Machine-learning estimates, not calculations

1. C (Fd-3m, #227), carbon-vacancy-assisted migration of carbon-site beryllium, diamond-cubic, charge state 0: ML-predicted HSE migration barrier 6.28 eV
2. sinoite (Si2N2O), vacancy-manganese pair (VN–MnSi): surrogate HSE (remark: shallow levels aren't counted) (-2/-3) level relative to the valence band maximum 5.71 eV
3. monoclinic ZrO2 (P21/c, #14), tungsten-iron pair (WZr–FeZr): surrogate HSE (remark: shallow levels aren't counted) (+3/+2) level relative to the valence band maximum 0.5 eV
4. anatase TiO2 (I41/amd), Lu on Ti's site next to Te on O's site: surrogate HSE E_bind (Lu_Ti′ + Te_O^•••••••• ⇌ (Lu_Ti–Te_O)^•••••••, > 0 is attractive) 0.88 eV
5. 4H-SiC, oxygen-tin pair (O_i–Sn_C): ML-HSE E_bind (Sn_C^× + O_i′′ ⇌ (Sn_C–O_i)′′, > 0 is attractive) 0.45 eV
6. Ge, rhenium-carbon pair (ReGe–CGe): ML-estimated HSE E_bind (neutral pair from neutral constituents, > 0 is attractive) 0.45 eV
7. wurtzite BeO (P63mc), P on Be's site next to a vacancy of Be: ML-estimated HSE (remark: shallow levels aren't counted) (-1/-3) level relative to the valence band maximum 7.68 eV
8. ZnTe, indium diffusing interstitially, charge state +3: ML-estimated HSE migration barrier 1.2 eV
9. GaN, potassium-niobium pair (K_i–Nb_Ga): ML-estimated HSE E_bind (Nb_Ga^•• + K_i^• ⇌ (Nb_Ga–K_i)^•••, > 0 is attractive) -0.75 eV
10. β-Ga2O3 (C2/m, #12), carbon-zinc pair (C_i–Zn_Ga): ML-HSE (remark: shallow levels aren't counted) (0/-1) level relative to the valence band maximum 3.83 eV
11. Si, manganese-potassium pair (Mn_i–K_i): ML-predicted HSE E_bind (K_i^• + Mn_i^• ⇌ (K_i–Mn_i)^••, > 0 is attractive) 0.01 eV
12. SnO2 (P42/mnm), Ga migration by the interstitial mechanism, rutile, charge +1: ML-predicted HSE migration barrier 0.51 eV